Estimates, from a fitted model

For each compound: ML-estimated static dielectric constant; ML-estimated fundamental gap [eV]
Cs2NaAlI4Cl2 = 6.4 4.48
TaLaBa₂O₆ = 39.7 4.48
CdTa₂Ca₃S₉ = 25.5 1.74
CuNb₄NaRb₃O₁₃ = 24.9 2.36
Ba2CeNbS6 = 29.5 1.11
BeBa₂Ge₂O₇ = 8.8 5.34
SnGeTeO₆ = 16.5 3.89
Ti₁.₈₉Fe₀.₁₁O₃ = 23.7 0.35
ZnNbAgO₄ = 15.0 2.94
NiF = 6.7 2.67
Tb₄Sr₃O₉ = 20.1 5.08
Pnma Ca0.35Sr0.65MnO3 = 38.1 1.53
Sb3S7F = 47.8 1.82
Gd₂S₇Ru₂ = 18.1 0.95
Y2MgSnO6 = 14.5 5.03
TiAlSe₃ = 12.4 0.93
Ni₃BAsO₇ = 7.9 3.73
LaTeS₂N = 17.5 1.84
Ba2CuMoO6 = 22.9 2.03
Li2Bi4TeO6 = 40.4 1.42
PtMgO₃ = 10.4 2.26
SrH₂SO₅ = 8.1 7.49
TiK₂Ge₂O₇ = 12.3 4.19
SmK₃Si₃O₉ = 7.8 6.41